# Estimates from a network trained on simulations for known or invented materials (not first-principles results)

* monoclinic Ge5H5N5O5 in C2/c: ML-r2SCAN+rVV10 hole density-of-states effective mass 4 mₑ
* orthorhombic PbAl2O4 in Cmcm: ML-r2SCAN hole density-of-states effective mass 5 mₑ
* OsSeS in Pmn21: ML-r2SCAN hole density-of-states effective mass 1.7 mₑ
* monoclinic Rb2LiGaI4 in P2/m: ML-r2SCAN+rVV10 hole density-of-states effective mass 3.2 mₑ
* trigonal KRbSr2Co2F12 in P3: ML-r2SCAN+U hole density-of-states effective mass 26 mₑ
* monoclinic Rb2Sr3Br8 in C2/m: ML-r2SCAN+rVV10 hole density-of-states effective mass 9 mₑ
* monoclinic Rb2PbUTe4 in P2/m: ML-r2SCAN+rVV10 hole density-of-states effective mass 2.0 mₑ
* Sm2GaCrO6 in P2/c: ML-r2SCAN+U hole density-of-states effective mass 5 mₑ
* Ca3B2As4 in C2/m: ML-r2SCAN hole density-of-states effective mass 0.6 mₑ
* monoclinic CsSeO2F in P2_1/m: ML-r2SCAN hole density-of-states effective mass 6 mₑ
* hexagonal Nd3MnGaO7 in P6_3: ML-r2SCAN hole density-of-states effective mass 10 mₑ
* orthorhombic CaLa6V4O20 in Cmcm: ML-r2SCAN hole density-of-states effective mass 7 mₑ
* orthorhombic ZnLa2VO6 in Aea2: ML-r2SCAN+U hole density-of-states effective mass 11 mₑ
* cubic Cs3SbTe3 in P2_13: ML-r2SCAN+rVV10 hole density-of-states effective mass 13 mₑ
* triclinic C12H26Br2Sb2O2 in P-1: ML-r2SCAN+rVV10 hole density-of-states effective mass 6 mₑ
* orthorhombic RbMgScF6 in Imma: ML-r2SCAN+U hole density-of-states effective mass 13 mₑ
* Sr2Ca3O5 in Immm: ML-r2SCAN hole density-of-states effective mass 2.6 mₑ
* trigonal Sr3As2S8 in P-3m1: ML-r2SCAN+rVV10 hole density-of-states effective mass 1.4 mₑ
* triclinic C8H7F3O6PbS in P-1: ML-r2SCAN+rVV10 hole density-of-states effective mass 7 mₑ
* Li3GdI3Br3 in R3: ML-r2SCAN+rVV10 hole density-of-states effective mass 2.5 mₑ
* triclinic Cu3(PbO3)Cl3 in P-1: ML-r2SCAN hole density-of-states effective mass 6 mₑ
* triclinic V12S29 in P-1: ML-r2SCAN+U hole density-of-states effective mass 3.4 mₑ
* monoclinic CsKMgO2 in C2/m: ML-r2SCAN+rVV10 hole density-of-states effective mass 10 mₑ
* monoclinic CuSi2P3 in Cc: ML-r2SCAN hole density-of-states effective mass 0.8 mₑ
* BeGaSiP3 in R3c: ML-r2SCAN+rVV10 hole density-of-states effective mass 1.0 mₑ
* rhombohedral HfGaRuF10 in R-3: ML-r2SCAN hole density-of-states effective mass 24 mₑ
* orthorhombic Pb6MoO6(BO3)2 in Cmcm: ML-r2SCAN+rVV10 hole density-of-states effective mass 1.8 mₑ
* C7H6NNaO3S2 in P212121: ML-r2SCAN hole density-of-states effective mass 9 mₑ
* tetragonal LiErTe2S6 in P-42_1m: ML-r2SCAN+rVV10 hole density-of-states effective mass 1.8 mₑ
* monoclinic FeAl2VO6 in C2/c: ML-r2SCAN+U hole density-of-states effective mass 15 mₑ
* triclinic Tl2LaMnO6 in P1: ML-r2SCAN hole density-of-states effective mass 3.8 mₑ
* CaSnPtSe4 in P1: ML-r2SCAN+rVV10 hole density-of-states effective mass 1.7 mₑ